# Neural-network predictions for possibly hypothetical materials (not simulated directly)

[ML-r2SCAN] NaEuGdH6 (space group P3): separation between the lowest conduction band and the next one of the same spin = 0.73 eV
[ML-r2SCAN] RbZn4As2P (space group P4/mmm, tetragonal): predicted direct band gap = 0.34 eV